## LaZr3F15 [R3m]
ML-r²SCAN results
hole mass: 20.7 m_e

## NiAl(110)/Sr-ended SrSnO3(010)
ML-r²SCAN+rVV10 results
remark: this method failed a lab check
work of separation: 1.01 J/m²

## Sn(110)/HgF2(111), coincidence cell 3
ML-r²SCAN+rVV10 results
remark: this method failed a lab check
work of separation: 1.37 J/m²

## Li2HgCuF6 [Fm-3m]
ML-r²SCAN, quasi-harmonic to first order results
mean linear thermal expansion at 300 K by r2SCAN: 24.1 10⁻⁶/K

## Pb2LaSbO6 [Fm-3m, no. 225]
ML-r²SCAN results
bulk modulus: 135 GPa

## non-crystalline ZnCaOx (Zn:Ca = 71:29)
ML-r²SCAN+rVV10 results
remark: a learned potential made the glass
density: 4.68 g/cm³

## Ge0.875Sn0.125/Si0.34375Ge0.65625 on Si0.5625Ge0.4375(001)
ML-HSE06+SOC results
remark: this method failed a lab check
hole barrier from the first layer into the second: 0.63 eV

## Nb3P2Te5 [I-43m]
ML-r²SCAN, quasi-harmonic to first order results
mean linear thermal expansion at 300 K by r2SCAN: 8.6 10⁻⁶/K

## DyY2O4I [P4/mmm], Fe on Dy's site
ML-DD-RSH-CAM results
remark: further charges may be stable; 4f levels left out
transition level above valence band (0/-1): 2.10 eV

## Mn4Rh2As3 [Amm2, no. 38]
ML-r²SCAN results
predicted band gap: 0.00 eV

## Fm-3m TiN(100) on F-43m InP(110)
ML-r²SCAN+rVV10 with HSE06 band edges results
remark: this method failed a lab check
electron barrier: 0.37 eV

## amorphous B64Ir19Sr17 oxide
ML-r²SCAN+rVV10 results
remark: a learned potential made the glass
formation energy: -2.47 eV/atom

## NiSi2(111)/Rb2TeCl6(111)
ML-r²SCAN+rVV10 results
remark: this method failed a lab check
work of separation: 0.35 J/m²

## Al3CrO6 [P21/m]
ML-r²SCAN+U results
remark: without LO-TO splitting
highest zone-center phonon: 868 cm-1

## Ca4Pd3Au [P4/mmm]
ML-r²SCAN results
plasma frequency: 4.72 eV

## Na2Co2GeO6 [C2/m, no. 12], (20-1) surface plane
ML-r²SCAN results
ionization potential: 4.24 eV